ML estimates for real and hypothetical materials:

Crystal & Space group & System & Method & Remark & Result \\
\hline
CoPt(100) (P4/mmm)/GeO2(110) (P42/mnm) stack & - & - & ML-r²SCAN+rVV10 with HSE06 band edges & this method failed a lab check & Schottky barrier Φ_n 0.59 eV \\
Ti & P6/mmm & dilute Fe solute & ML-DFT (r2SCAN) & - & enthalpy of dissolution of the solute from its elemental form 0.57 eV \\
Ni2MoBr6O6 & C2/c, no. 15 & - & ML-r²SCAN+D4 & - & predicted band-gap energy 0.12 eV \\
Ba2WSeO8 & Pnc2, no. 30 & neutral oxygen monovacancy (VO), O-rich & ML-DFT (r2SCAN) & - & defect formation enthalpy ΔH_f 1.11 eV \\
crystalline WZrC2 on amorphous Al2O3 & - & - & ML-DFT (r2SCAN) & a learned potential made the glass; this method failed a lab check & Φ_m,eff 3.86 eV \\
a-SiO2/a-HfO2 heterostructure with a ternary oxide interlayer of 75 cation% Ca and 25 cation% P & - & - & ML-DFT (r2SCAN) & a learned potential made the glass; this method failed a lab check; the HfO2 is largely crystalline & Vth change -0.708 V \\
Cd2SnSb2 & I4cm, no. 108 & - & ML-r²SCAN+rVV10 & - & plasma frequency 1.96 eV \\
SrCaZnP2 & Cmc21, no. 36 & scandium-for-strontium substitution (ScSr), in the growth that favours it most & ML-r²SCAN with HSE06 band edges & further charges may be stable & formation energy ΔE_f with the Fermi level at the center of the bandgap 1.06 eV \\
BaCaGeTe4 & I-4 & La on Ba's site, in the growth that favours it most & ML-r²SCAN with HSE06 band edges & further charges may be stable & formation energy ΔE_f with the Fermi level at the center of the bandgap 0.46 eV \\
La3Pt3Al8 & C2/m & - & ML-DFT (r2SCAN) & - & formation energy per atom -0.87 eV atom⁻¹ \\
Ruddlesden–Popper NaSmTiO4 & P4/nmm, no. 129 & - & ML-DFT (r2SCAN) & - & ε_elec from r2SCAN 4.13 \\
Li2AgBi & F-43m, no. 216 & - & ML-DFT (r2SCAN) & - & formation energy per atom -0.40 eV atom⁻¹ \\
YGe on InAlP2(110) & - & - & ML-r²SCAN with HSE06 band edges & this method failed a lab check & Schottky barrier Φ_n 0.91 eV \\
Sr2AmSbO6 & P21/c, no. 14 & - & ML-r²SCAN and PBEsol+U & - & high-frequency dielectric constant ε_∞ 4.92 \\
P21/c La2SiO5(100) on P-4m2 AlInP2(112) [zincblende (110)], fit 2 & - & - & ML-r²SCAN+rVV10 & this method failed a lab check & ideal work of separation 1.05 J/m2 \\
CaLa2Cd2O6 & P-1, no. 2 & (100) slab & ML-DFT (r2SCAN) & - & E_vac − E_VBM 5.06 eV \\
YFe10Si2 & Immm & (010) surface & ML-DFT (r2SCAN) & - & WF 4.00 eV \\
a-Hf0.39Sc0.25Ge0.23La0.13O1.81 & - & - & ML-r²SCAN+rVV10 & a learned potential made the glass & mass density ρ_m 6.59 g/cm^3 \\
Li2GaC3 & P-3m1, no. 164 & (10-10) slab & ML-DFT (r2SCAN) & - & WF 2.81 eV \\
Mg6MnS8 & Fm-3m & (100) surface & ML-DFT (r2SCAN) & - & E_vac − E_VBM 5.75 eV \\
cubic BN & - & beryllium-for-boron substitution (BeB) & ML-DFT (r2SCAN) & further charges may be stable & transition level ε(0/-) measured from the VBM 0.36 eV \\
Ga9Cu3O16 & P4/m, no. 83 & (310) slab & ML-RPBE & - & DFT-RPBE adsorption energy E_ads of N 1.82 eV \\
CuSeO4 & C2/c, no. 15 & - & ML-DFT (r2SCAN) & - & formation energy per atom -0.67 eV atom⁻¹ \\
CuPd(110)/YPO4(100) & - & - & ML-r²SCAN+rVV10 with HSE06 band edges & - & Schottky barrier Φ_n 4.00 eV \\
Li3Sc3FeTe5 & P1 & - & ML-DFT (r2SCAN) & - & compression modulus 43.2 GPa \\
Cs2SrSb4O12 & R-3, no. 148 & - & ML-r²SCAN+rVV10 & - & shear modulus G 32.9 GPa \\
Mg2GeSiN4 & Cm, no. 8 & nitrogen monovacancy (VN) & ML-hybrid DFT (HSE06) & further charges may be stable & transition level ε(0/-) measured from the VBM 3.31 eV \\
KYSc4Zr2N8 & P21/c & - & ML-r²SCAN, quasi-harmonic to first order & - & mean linear thermal expansion coefficient at room temperature from r2SCAN 9.4 ppm/°C \\
GeTa4O12 & I-4 & - & ML-DFT (r2SCAN) & - & ε_elec from r2SCAN 4.71 \\
CaHf on an amorphous HfSiO4 substrate, with 2 O/nm² at the interface & - & - & ML-DFT (r2SCAN) & a learned potential made the glass & work of adhesion W_ad for rigid separation 2.64 J/m2 \\
amorphous scandium barium boron oxynitride (Ba/(Sc+Ba+B) = 0.26, B/(Sc+Ba+B) = 0.05, N/(N+O) = 0.58) & - & - & ML-r²SCAN with HSE06's shift & a learned potential made the glass; this method failed a lab check & predicted Tauc bandgap E_g 2.89 eV \\
Ti2IrPt5 & Pbam & - & ML-DFT (r2SCAN) & - & predicted band-gap energy 0.00 eV \\